Estimates, from a fitted model

For each compound: ML-estimated band gap E_g [eV]; ML-estimated polycrystalline bulk modulus [gigapascals]; ML-estimated atomic volume Ω [Å³ per atom]; ML-estimated high-frequency dielectric constant; ML-estimated total thermal conductivity [W/(m K)]
NaSc0.96Y0.04Si2O6: 6.88, 106, 11.51, 2.87, 5.6
I12Pb3SnTl4 (Pnma, no. 62): 1.97, 16.2, 40.5, 6.9, 0.22
RbI0.92Se0.08: 4.93, 11.6, 48.4, 2.65, 1.2
Ga2CoS4: 1.91, 43.4, 19.88, 6.3, 4.8
ZnGe0.3Si0.7P2: 1.99, 90, 19.32, 9.4, 16
N0.94Cl0.06O2SbF6: 4.62, 13.3, 14.04, 2.06, 1.0
RbTl0.9Cl2.4F0.6: 2.69, 15.6, 29.8, 3.00, 0.50
Cs2PbSe4Sn: 1.67, 15.8, 35.3, 5.6, 0.40
Ba2Cd3Fe4K12P10: 0.87, 28.2, 28.1, 6.9, 1.4
GdN0.9P0.1: 1.07, 149, 16.28, 10.7, 5.1
Ag2O2Sr: 2.78, 77, 16.56, 5.1, 1.4
F10Mn3Zr: 6.72, 73, 13.23, 2.19, 1.6
Cs2AgBi0.05Sb0.95Br6: 2.14, 22.9, 35.7, 4.99, 0.38
AgF2InO6Se2Zr: 3.41, 49.8, 14.73, 3.55, 1.1
Ag0.25Cu0.25GePb1.75S4: 1.64, 36.3, 23.8, 8.1, 0.54
K2NaIn0.9Ge0.1P2: 1.39, 26.9, 27.3, 6.4, 1.2
TbVS4: 1.49, 61, 21.8, 7.2, 2.2
K1.8Na0.2GeI6O18: 3.96, 28.3, 15.78, 3.78, 1.0
La3SbO6: 3.37, 91, 17.02, 4.33, 1.7
Cs3Sb1.8Bi0.2Cl9 (P321, no. 150): 2.86, 13.0, 33.4, 3.59, 0.34
Cu6.8Ag1.2SnS6: 1.13, 70, 17.51, 9.0, 0.62
Ge0.05Si0.95O2: 8.18, 43.5, 12.86, 2.36, 4.7
ClIZn: 4.81, 14.0, 31.8, 3.54, 1.0
Hf0.57V0.43N0.5O1.5: 2.02, 153, 12.41, 5.6, 3.5
LiRb3Se12Ta2: 1.71, 18.3, 29.0, 5.6, 0.68
NaCa2Nb3O10: 3.66, 115, 12.85, 4.34, 1.6
MgP2Sn: 1.92, 63, 24.7, 7.9, 7.8
Cs2HoCu3Te4: 1.35, 29.1, 30.2, 7.0, 0.72
FeO8RbW2: 2.52, 38.3, 17.19, 3.50, 2.4
Bi8I0.4Cl1.6O11: 2.85, 41.5, 18.64, 5.3, 0.9
Tm2Te0.08Se0.92O2: 3.10, 115, 16.84, 5.1, 4.3
Li2S4SiZn: 3.96, 51, 19.34, 4.39, 3.8